Estimates, from a fitted model

For each compound: ML-estimated melting point [kelvins]; ML-estimated bulk modulus [GPa]; ML-estimated highest zone-centre phonon frequency [meV]
Mo7B3: 2500, 310, 70.6
AsNa: 860, 26, 31.2
RbCo13: 1500, 130, 38.9
Al5Bi3O12: 1700, 120, 112
YbFe2: 1400, 100, 31.4
As4H4Zr: 710, 35, 200
Cs0.71K0.29Cl: 890, 18, 17.2
TlFeCl3 (space group Pnma): 760, 25, 36.0
Tb26Si9Ru8 (space group P4/mbm): 1500, 74, 36.1
KSc3Al2Br16: 650, 12, 49.7
Mg2GeS4: 1400, 56, 54.6
Na2LiSb: 1000, 24, 40.6
TlAu: 730, 61, 15.1
WAs2O7: 970, 42, 127
K9YbTe6: 1100, 18, 19.5
Ca26Ru8In9: 1100, 42, 27.1